Estimates from a network trained on simulations for possibly hypothetical materials:

At the ML-r2SCAN+rVV10 level, Y3Mn2CrGeSe6 (Cm) shows a colour CIELAB (L*) of 61.6.

At the ML-r2SCAN level, C3SiO8 (P3_221) (300 K) shows a heat capacity weighted anharmonic linewidth percent of frequency of 3.28.

At the ML-r2SCAN with HSE06 band edges level, interstitial H in CaPbZr2O6 (Pmc21) (in the growth that favours it most) (remark: further charges may be stable) shows a formation energy with Fermi level at valence band top (charge -1) of 4.99 eV.

At the ML-r2SCAN+rVV10 level, Rb3Tl2Ag15TeCl30 (Fm-3m) shows a transverse sound speed of 1.49 km/s.